This document contains no calculations or measurements, only machine-learned estimates of what each named method would give. Some random noise has been added.

For reference, the ML-estimated HSE06 neutral complex binding energy for SrTiO3 with one Co atom in place of a host Ti atom sitting right next to H occupying one O site is about 0.90 eV.
With exchange and correlation described by ML-estimated HSE06, the binding energy (separated minus paired, all defects neutral) for the 1NN complex of substitutional Cd on the Si site with substitutional Se in Si (Fd-3m) is 2.83 eV.
Modelling the In_Si substitutional defect with a single Au atom replacing Si as its nearest neighbour in silicon with ML-estimated HSE06, one finds that the pair dissociation energy (energy needed to split the neutral pair into isolated neutral defects) is 0.8 eV.
Method: ML-estimated HSE06; property: defect-pair binding energy; structure: the nearest-neighbour pair of La substituting for In and a single Cd atom replacing Ga in crystalline InGaZnO4, with Ga and Zn ordered in rows (remark: all defects neutral); value: 0.33 eV.
In ML-estimated HSE06, the defect-defect binding energy associated with In occupying one Si site directly beside interstitial Zr in SiGe (remark: all defects neutral) is 1.3 eV.
Here the cluster binding energy (isolated neutral vacancy and dopants minus the neutral cluster) for a vacant site bordered by one Zn and three Te in substitutional positions in Si (Fd-3m) is given by ML-estimated HSE06 as 10.1 eV.
At the ML-estimated HSE06 level, the neutral binding energy (referenced to the two isolated neutral defects, positive if pairing is favoured) for a complex of substitutional Ag on the Ge site and the F-on-Si substitution at nearest-neighbour separation in SiGe, ordered as zinc blende (the real alloy is random) is about 2.24 eV.
Next is an interstitial Ru atom in the first coordination shell of the Ta_Ge substitutional defect in SiGe (F-43m), where ML-estimated HSE06 puts the complex binding energy (sum of the two neutral formation energies minus that of the neutral pair) at 1.37 eV.
The predicted impurity-modified work of separation for a film of Re(0001) on NbN(001) (rock salt structure) with a sheet density of 5.2e14 N atoms per cm² at the interface (remark: this method has passed no lab check, and failed one on pairs that react), using ML-estimated r2SCAN+rVV10, is 2.8 J/m2.
The interface segregation energy obtained with ML-estimated r2SCAN for substitutional Sb at the interface of Ir on Ge(001) (remark: an idealized interface) is -1.54 eV.
For reference, the ML-estimated HSE06 pair binding energy (neutral charge states, negative if unbound) for the Mn_i defect directly beside Hf occupying one Ga site in Ga2O3 (C2/m) is 0.1 eV.
Next is a vacant O site with the Mo-on-Hf substitution as its nearest neighbour in HfSiO4 (I41/amd), where ML-estimated HSE06 puts the pair dissociation energy (energy needed to split the neutral pair into isolated neutral defects) at about 3.28 eV.
The ML-estimated HSE06 result for the pair binding energy (energy of the isolated neutral defects minus that of the neutral pair) of one Zr atom in an interstitial position and Sn on the Si sublattice in adjacent positions in the SiGe lattice is 0.1 eV.
Q: What is the ML-estimated HSE06 binding energy (neutral pair relative to its separate neutral parts, positive if bound) for Sb at a site normally held by Si and substitutional W on the Si site side by side in SiGe (F-43m)? A: 1.4 eV.
With ML-estimated HSE06, the binding energy for silicon with the Ti interstitial sitting right next to an extra Al atom between lattice sites (remark: all defects neutral) is 1.08 eV.
For one W atom in an interstitial position bound to a vacancy decorated with four Zn on adjacent substitutional sites in Ge (Fd-3m), ML-estimated HSE06 gives the interstitial trapping energy (energy before capture minus energy after, neutral charge states throughout) as 2.6 eV.
For the interstitial trapping energy of a single F interstitial attached to the dopant-decorated vacancy N2V in silicon (remark: all defects neutral), ML-estimated HSE06 yields about 3.2 eV.
At the ML-estimated HSE06 level, the binding energy (neutral pair relative to its separate neutral parts, positive if bound) for the 1NN complex of the Ni interstitial with a single W interstitial in monoclinic HfO2 is about 0.0 eV.
